Calculated results with some random noise added

CuAu-type InGaAs2, nearest-neighbour configuration of Si at a site normally held by In and the S_As substitutional defect, an ordered alloy
functional: approximate HSE06
neutral complex dissociation energy: -1.13 eV

ZB GaAs, Zn in place of one Ga atom next to the Ga vacancy
functional: approximate HSE06
remark: Zn_Ga–v_Ga(0) can rearrange into a lower defect; the host may rearrange around Zn_Ga–v_Ga(0); Zn_Ga–v_Ga can rearrange into a lower defect; v_Ga can rearrange into a lower defect
energy released by the reaction Zn_Ga(-1) + v_Ga(0) + h⁺ → Zn_Ga–v_Ga(0): 0.95 eV

m-ZrO2, Hf atom occupying a Zr site next to La on the Zr site
functional: approximate HSE06
defect-pair binding energy for Hf_Zr(0) + La_Zr(-1) → Hf_Zr–La_Zr(-1): -0.01 eV

monoclinic HfO2, interstitial hydrogen beside an indium atom occupying a hafnium site
functional: approximate HSE06
association energy for In_Hf(0) + H_i(+1) → In_Hf–H_i(+1): 0.33 eV

silicon, Ga on Si's site next to interstitial Co
functional: approximate HSE06
pair binding energy for a Fermi level at mid-gap: 0.39 eV

cassiterite (SnO2), Nb at a site normally held by Sn as a nearest neighbour of the N_O substitutional defect
functional: approximate HSE06
binding energy (positive if they attract) (N_O(-1) + Nb_Sn(+1) → N_O–Nb_Sn(0)): 1.28 eV

bulk 2H-WS2, O on S's site next to a vacancy of W
functional: approximate HSE06
charge-conserving binding energy for O_S(0) + v_W(-1) → O_S–v_W(-1): 0.61 eV

cubic In2O3, nearest-neighbor pair of a F_i interstitial and F substituting for O
functional: approximate HSE06
remark: F_i(+1) can rearrange into a lower defect; F_i can rearrange into a lower defect
binding energy (positive if they attract) (Fermi level at the host's own trapped hole's level): 0.03 eV

4H-SiC, P in place of one C atom next to an O interstitial
functional: approximate HSE06
remark: P_C–O_i(+1) is lower with its parts further apart
stabilization energy of the pair in P_C(+1) + O_i(0) → P_C–O_i(+1): 0.48 eV

wurtzite ZnO, Ga_Zn-S_O complex
functional: approximate HSE06
binding energy in the neutral charge state: 0.04 eV

rutile TiO2, nearest-neighbor pair of a missing Ti atom and the O vacancy
functional: approximate HSE06
remark: sensitive to the host's soft mode; the host may rearrange around v_O–v_Ti(0); the host may rearrange around v_Ti(0)
binding energy with pair and constituents neutral: 4.53 eV

germanium, nearest-neighbor pair of a missing Ge atom and B replacing a Ge atom
functional: approximate HSE06
binding energy (positive if they attract) (B_Ge(-1) + v_Ge(-1) → B_Ge–v_Ge(-2)): -0.02 eV

crystalline InGaZnO4, with Ga and Zn ordered in rows, complex of a vacancy on the Ga sublattice and the Zn-on-Ga substitution at nearest-neighbour separation
functional: approximate HSE06
remark: the host may rearrange around Zn_Ga–v_Ga(0); the host may rearrange around v_Ga(0); v_Ga can rearrange into a lower defect
complex binding energy, Zn_Ga(0) + v_Ga(0) → Zn_Ga–v_Ga(0): 1.04 eV

HfZrO4 [Pc], nearest-neighbor pair of a V_O vacancy and lanthanum in place of one zirconium atom, an ordered alloy
functional: approximate HSE06
binding energy of the complex formed via La_Zr(-1) + v_O(-2) → La_Zr–v_O(-3): -0.13 eV

zinc-blende InP, nearest-neighbour pair of one Cd atom in place of a host In atom and Be on the In sublattice
functional: approximate HSE06
binding energy (positive if they attract) (Fermi level at mid-gap): -0.26 eV

HfSiO4 [I41/amd], nearest-neighbour configuration of Al occupying one Si site and the Al_Si substitutional defect
functional: approximate HSE06
association energy for Al_Si(-1) + Al_Si(-1) → Al_Si–Al_Si(-2): -0.13 eV

wurtzite GaN, S_N-H_i complex
functional: approximate HSE06
association energy for S_N(+1) + H_i(+1) → S_N–H_i(+2): -0.41 eV

beta-Ga2O3, Ti_Ga-Zr_Ga pair
functional: approximate HSE06
binding energy of the +1 complex: -0.05 eV

tetragonal SrTiO3, Mg on Ti's site next to Mg on Ti's site
functional: approximate HSE06
remark: sensitive to the host's soft mode; the perfect host can distort, which the reference lacks
binding energy for Mg_Ti(-2) + Mg_Ti(-2) → Mg_Ti–Mg_Ti(-4): -0.65 eV

α-Al2O3, complex of C at an O site and a Cu atom at an interstitial site
functional: approximate HSE06
remark: C_O–Cu_i(+5) can rearrange into a lower defect; C_O–Cu_i(+5) may not be converged; the host may rearrange around C_O–Cu_i(+5); a level of C_O–Cu_i may be missing
fixed-charge binding energy for C_O(+3) + Cu_i(+2) → C_O–Cu_i(+5): -0.76 eV

α-quartz SiO2, S on the O sublattice as a nearest neighbour of Sn on the Si sublattice
functional: approximate HSE06
binding energy with the Fermi level at mid-gap: 0.77 eV

zinc-blende SiGe, nearest-neighbour pair of B on the Ge sublattice and substitutional B on the Ge site, an ordered alloy
functional: approximate HSE06
energy gain upon B_Ge(-1) + B_Ge(-1) → B_Ge–B_Ge(-2): -0.41 eV

zinc-blende AlAs, hydrogen interstitial beside beryllium on the aluminum site
functional: approximate HSE06
remark: Be_Al–H_i(-2) is lower with its parts further apart
association energy for Be_Al(-1) + H_i(-1) → Be_Al–H_i(-2): -0.25 eV

cubic BN, S on N's site next to S on N's site
functional: approximate HSE06
binding energy (positive if they attract) (Fermi level at the valence band's top): -0.73 eV

zinc-blende BAs, interstitial H next to interstitial H
functional: approximate HSE06
complex binding energy with E_F at mid-gap: 2.15 eV

orthorhombic Si2N2O, interstitial H next to interstitial H
functional: approximate HSE06
binding energy, neutral complex from neutral partners: 4.44 eV

hexagonal La2O3, F on O's site next to Si on La's site
functional: approximate HSE06
energy released by the reaction F_O(+1) + Si_La(-1) → F_O–Si_La(0): 0.89 eV

beta-Si3N4 [P63/m], vacant Si site beside a C atom occupying a Si site
functional: approximate HSE06
remark: some electrons of C_Si–v_Si(-6) may be the host's own; C_Si–v_Si(-6) may not be converged; C_Si–v_Si can rearrange into a lower defect; v_Si(-4) may not be converged; v_Si can rearrange into a lower defect
stabilization energy of the pair in C_Si(-2) + v_Si(-4) → C_Si–v_Si(-6): -1.28 eV

zinc-blende ZnSe, zinc vacancy beside chlorine at a selenium site
functional: approximate HSE06
pair binding energy at total charge -1: 1.76 eV

zinc-blende CdTe [F-43m], Ga at a site normally held by Cd as a nearest neighbour of the Te monovacancy
functional: approximate HSE06
binding energy (attraction positive) for Ga_Cd(+1) + v_Te(0) → Ga_Cd–v_Te(+1): 0.56 eV

α-SnO [P4/nmm], vacant O site next to H at an interstitial site
functional: approximate HSE06
remark: the atom fills the vacancy
binding energy (Fermi level at the conduction band's bottom): 1 eV

zinc-blende GaSb, Ga on Sb's site next to Si on Sb's site
functional: approximate HSE06
remark: Ga_Sb(0) may not be converged
neutral binding energy: 0.39 eV